Neural-network predictions for real and hypothetical materials.

ML-r²SCAN+U run on CuNiV4O12 in P-1 finished: shear modulus G = 39 GPa